Machine-learning estimates, not calculations

formula, functional, remark, work of separation [J/m2]
tetragonal Cu2ZnSiTe4(001) covered by bcc Ta(100), surrogate r²SCAN+rVV10, this method failed a lab check: work of separation, 2.17
cubic NaCl(100) covered by TiO2(100) [P42/mnm], surrogate r²SCAN+rVV10, -, 0.21
P63/mmc Hf3Al3C5(0001) on Fmmm Cs2P3(001), surrogate r²SCAN+rVV10, this method failed a lab check: work of separation, 0.33
P-3m1 SiTe2(10-10) on I4/mcm Co2B(101), surrogate r²SCAN+rVV10, -, 2.47
Fddd TiSi2(001) on Fm-3m Li2O(111), surrogate r²SCAN+rVV10, this method failed a lab check: work of separation, 0.73
F-43m InP(110) on Fm-3m Rb2O(110), surrogate r²SCAN+rVV10, -, 0.96
NiAl(110)/YPO4(100) (zircon structure) interface, surrogate r²SCAN+rVV10, this method failed a lab check: a work of adhesion's change between two substrates, 0.71
γ′-Cu3Al(021) covered by β-Mo2N(001), surrogate r²SCAN+rVV10, -, 2.78